At the ML-DFT-r2SCAN level, Sr$_{2}$TaCu$_{4}$Ge$_{3}$ in P$\bar{4}$m2 shows a fraction of daylight transmitted by a 10-nm-thick film of 29 %.
At the ML-r²SCAN+rVV10 level, Ba7Li8Y7ScCuTe24 in P-1 (at 300 K) shows a phonon thermal diffusivity of 0.9 mm²/s.
At the ML-DFT-r2SCAN level, Y$_{3}$Ag$_{2}$Al$_{7}$ in R$\bar{3}$m shows a volume-specific absorption cross-section σ$_{abs}$/V of a small sphere in H₂O (400–700 nm) of 12 μm²/μm³.
At the ML-DFT-r2SCAN level, Mn$_{2}$Cd$_{4}$Sb$_{2}$Se$_{5}$S$_{4}$ in R3m shows a m$_{h}$* along c of 4 m_e.
According to ML-DFT-r2SCAN, RbRa$_{4}$Cu$_{5}$F$_{18}$ in Cm has a vibrational free energy at 200 K of 16 meV atom⁻¹.
According to ML-DFT-r2SCAN, Al$_{2}$TeSe$_{2}$ in Cmc2$_{1}$ has a ⟨ħω_LO⟩ of 37 meV.
At the ML-r²SCAN+rVV10 level, K$_{4}$Mg$_{3}$GeI$_{12}$ in R$\bar{3}$m shows a theoretical density of 3.9 g/cm3.
At the ML-DFT-r2SCAN level, Zr3TiSn4Se6O6 in P21/m shows a cohesive energy E$_{c}$ of 5.3 eV per atom.